| Compound | Theory | Remark | Estimated optical band gap (Tauc) [eV] |
|---|---|---|---|
| amorphous Ge18In8S71Ta3 | ML-r2SCAN with HSE06's shift | a learned potential made the glass; this method failed a lab check | 2.21 |
| amorphous Te77Hf15Ti8 oxide | ML-r2SCAN with HSE06's shift | a learned potential made the glass; this method failed a lab check | 3.63 |
| non-crystalline Ti₀.₅₁Mg₀.₃₂Zr₀.₁₇Ox | ML-r2SCAN with HSE06's shift | a learned potential made the glass; this method failed a lab check | 4.29 |
| non-crystalline Zn₀.₆₄Si₀.₂₄W₀.₁₂Ox | ML-r2SCAN with HSE06's shift | a learned potential made the glass; this method failed a lab check | 3.99 |
| non-crystalline germanium tantalum silicon oxynitride (Ge₀.₇₃Ta₀.₂₁Si₀.₀₆O₁.₀₇₅N₀.₆₈₇) | ML-r2SCAN with HSE06's shift | a learned potential made the glass; this method failed a lab check | 3.46 |
| non-crystalline silicon aluminum yttrium oxynitride (Si₀.₅₉Al₀.₂₆Y₀.₁₅O₀.₇₁₈N₀.₇₁₈) | ML-r2SCAN with HSE06's shift | a learned potential made the glass; this method failed a lab check | 4.73 |
| non-crystalline La₀.₄₃Ti₀.₃Nb₀.₂₇Ox | ML-r2SCAN with HSE06's shift | a learned potential made the glass; this method failed a lab check | 4.50 |
| amorphous In50Sn43W7 oxide | ML-r2SCAN with HSE06's shift | a learned potential made the glass; this method failed a lab check | 2.61 |
| non-crystalline Sb₀.₄₈Se₀.₄₄Te₀.₀₈ | ML-r2SCAN with HSE06's shift | a learned potential made the glass; this method failed a lab check | 0.88 |
| non-crystalline Si₀.₇₁B₀.₂₅P₀.₀₄Ox | ML-r2SCAN with HSE06's shift | a learned potential made the glass; this method failed a lab check | 8.20 |
| non-crystalline Ti₀.₃₉Nb₀.₃₄Si₀.₂₇Ox | ML-r2SCAN with HSE06's shift | a learned potential made the glass; this method failed a lab check | 4.27 |
| non-crystalline ZrHfTiOx (Zr:Hf:Ti = 48:31:21) | ML-r2SCAN with HSE06's shift | a learned potential made the glass; this method failed a lab check | 4.39 |